Estimated by a model fitted to DFT

P4/mmm FePt(100) on I-42m Cu2CdSnTe4(001)
functional: ML-estimated r²SCAN+rVV10
remark: this method failed a lab check: work of separation
work of separation per unit area: 2.3 J/m²

α-Ti<sub>3</sub>AlC<sub>2</sub>(0001)/trigonal Sc<sub>2</sub>C(0001) junction
functional: ML-estimated r²SCAN+rVV10
work of separation per unit area: 3.1 J/m²

cubic Ti<sub>2</sub>C(100)/tetragonal Bi<sub>2</sub>OS<sub>2</sub>(001) junction
functional: ML-estimated r²SCAN+rVV10
remark: this method failed a lab check: work of separation
work of separation per unit area: 2.5 J/m²

I4/mmm In(110) on Fd-3m LaPt2(111)
functional: ML-estimated r²SCAN+rVV10
work of separation per unit area: 2.3 J/m²

fcc Ag(110)/zircon-type TaBO<sub>4</sub>(110) junction
functional: ML-estimated r²SCAN+rVV10
remark: this method failed a lab check: work of separation
work of separation per unit area: 0.6 J/m²

α-Pt<sub>2</sub>Si(112)/monoclinic Pt<sub>3</sub>Si(10-1) junction
functional: ML-estimated r²SCAN+rVV10
work of separation per unit area: 3 J/m²

Pm-3n Mo3Si(100) on Fd-3m La2Sn2O7(100)
functional: ML-estimated r²SCAN+rVV10
remark: this method failed a lab check: work of separation
work of separation per unit area: 1.6 J/m²

F-43m ErAuSn(110) on P-4m2 AlGaAs2(112) [zincblende (110)]
functional: ML-estimated r²SCAN+rVV10
work of separation per unit area: 1.5 J/m²

bcc W(110)/antifluorite Ir<sub>2</sub>P(111) junction
functional: ML-estimated r²SCAN+rVV10
work of separation per unit area: 4.6 J/m²

cubic PdCu<sub>3</sub>(111)/bcc Cs(111) junction
functional: ML-estimated r²SCAN+rVV10
work of separation per unit area: 1 J/m²

cubic MgAg(100)/monoclinic ZrTe<sub>3</sub>(001) junction
functional: ML-estimated r²SCAN+rVV10
work of separation per unit area: 1.1 J/m²

La(111) on LiTaO3(10−10) (lithium niobate structure)
functional: ML-estimated r²SCAN+rVV10
remark: this method failed a lab check: a work of adhesion's change between two substrates
interface separation energy: 1.7 J/m²

cubic TiN(100)/L10 NbIr(101) junction
functional: ML-estimated r²SCAN+rVV10
work of separation per unit area: 2.9 J/m²

Ce(111) in contact with Mo-terminated MoB<sub>2</sub>(0001)
functional: ML-estimated r²SCAN+rVV10
remark: this method has passed no lab check, and failed one on pairs that react
interface separation energy: 3.4 J/m²

tetragonal CoPt(101)/tetragonal GeO<sub>2</sub>(101) junction
functional: ML-estimated r²SCAN+rVV10
remark: this method failed a lab check: work of separation
work of separation per unit area: 1.9 J/m²

tetragonal FeGa<sub>3</sub>(111)/rhombohedral Sb<sub>2</sub>Te<sub>3</sub>(0001) junction
functional: ML-estimated r²SCAN+rVV10
work of separation per unit area: 0.9 J/m²